The numbers that follow are not calculations or measurements: all are machine-learned estimates of what the specified method would give. Some random noise has been added.

The pair stabilization energy (energy saved by combining two neutral defects into a neutral complex) for the first-neighbour pair formed by one Y atom in place of a host Be atom and As occupying one O site in wurtzite BeO, according to estimated HSE06, is 4.0 eV.
The estimated HSE06 value of the pair binding energy (energy of the isolated neutral defects minus that of the neutral pair) for O substituting for As with Si occupying one As site as its nearest neighbour in GaAs (F-43m) is 1.36 eV.
Within the estimated HSE06 approximation, the defect-pair binding energy (all species neutral, positive for attraction) for one Sb atom in place of a host O atom paired with the H_O substitutional defect at nearest-neighbour distance in In2O3 takes the value 0.6 eV.
At the estimated HSE06 level, the neutral-pair binding energy (positive when the pair is more stable than its separate neutral parts) for one W atom in place of a host Si atom with one Hf atom in an interstitial position as its nearest neighbour in SiGe is about 1.8 eV.
Entry for the 1NN complex of La on the Sn sublattice with one Cu atom in an interstitial position in litharge-type SnO (remark: all defects neutral): estimated HSE06 defect-pair binding energy = 0.7 eV.
For the binding energy (neutral pair relative to its separate neutral parts, positive if bound) for a single Au interstitial paired with Cu at an interstitial site at nearest-neighbour distance in TiO2 (P42/mnm), the estimated HSE06 value is 1.38 eV.
Estimated bulk-to-interface transfer energy (dopant energy at the best interface site minus that in the semiconductor) for N at an interstitial site at the junction of amorphous Al0.6Ti0.4O1.7 and Si(001) (remark: an idealized interface; a learned potential made the glass) (estimated r2SCAN): -1.01 eV.
For the pair binding energy (neutral charge states, negative if unbound) of a single F adatom adjacent to a single Cl atom replacing S in monolayer WS2, estimated HSE06 yields about 2.01 eV.
The estimated r2SCAN functional places the best-site segregation energy (interface minus semiconductor interior) for an interstitial Sc atom at the interface of HfMo2 on SiGe(001) (remark: an idealized interface) at -3.40 eV.
For a system consisting of the 1NN complex of the Na-on-Si substitution with N on the Si sublattice in silicon, the estimated HSE06 defect binding energy (pair and separate parts all uncharged, positive means bound) is 3.5 eV.
For the pair binding strength (energy by which the neutral pair lies below its separate neutral constituents) of substitutional Bi on the Ge site directly beside N substituting for Ge in Ge (Fd-3m), estimated HSE06 yields 1.6 eV.
